Machine-learning estimates

Calculations on TiLaRbO4 [P4/nmm] with ML-r2SCAN yield a high-frequency dielectric constant ε_∞ of 4.11. With ML-r2SCAN, we obtain for Rb2LaGa2SbO7 [P-3] an ε_elec from r2SCAN of 3.33. Calculations on MgBa15Te8O40 [P1] with ML-r2SCAN yield an ε_elec from r2SCAN of 3.63. With ML-r2SCAN+rVV10 and PBEsol, we obtain for CuGd2RbSe4 [Cmcm] a high-frequency dielectric constant ε_∞ of 7.89. With ML-r2SCAN, we obtain for KBa2LaF8 [I4/mmm] a high-frequency dielectric constant ε_∞ of 2.24. Calculations on Mg6Sr3BaK6F30 [P4_2/m] with ML-HSE06 yield a high-frequency dielectric constant ε_∞ of 2.17. With ML-r2SCAN, we obtain for Re2Si3Sn3P6 [P3m1] an ε_elec from r2SCAN of 16.2. Calculations on ordered CaSe0.5S0.5 [P-6m2] with ML-HSE06 yield a high-frequency dielectric constant ε_∞ of 4.71. With ML-r2SCAN+U and HSE06, we obtain for NiFeGaO4 [P1] a high-frequency dielectric constant ε_∞ of 4.64. With ML-r2SCAN+U and HSE06, we obtain for CoCr7BeLi6O17 [P-1] a high-frequency dielectric constant ε_∞ of 4.42. With ML-r2SCAN, we obtain for Cu2Fe4MgTe2Se6 [P3] an ε_elec from r2SCAN of 11.7. With ML-r2SCAN, we obtain for GaInMgO4 [P2_1/c] an ε_elec from r2SCAN of 3.71.